Surrogate-model predictions

Task: estimate the ML-predicted DFT-HSE06 result for Lu on Si's site next to interstitial O in alpha-quartz SiO2 (P3221) (remark: shallow levels aren't counted).
Answer: transition level below conduction band (0/-1) 4.96 eV

Task: estimate the estimated DFT-HSE06 result for a Sr substitutional on Hf neighboring interstitial Zr in HfZrO4 (No. 7) (an ordered alloy) (remark: shallow levels aren't counted).
Answer: transition level below conduction band (-2/-3) 0.33 eV

Task: estimate the ML-estimated DFT-HSE06 result for a N substitutional on Sb neighboring an interstitial Cl atom in zinc blende GaSb (No. 216) (remark: shallow levels aren't counted).
Answer: transition level below conduction band (+1/0) 0.31 eV

Q: What does surrogate DFT-HSE06 give for As on In's site next to interstitial Na in zinc-blende InP (F-43m) (remark: shallow levels aren't counted)?
A: The transition level below conduction band (+2/+1) is 1.02 eV.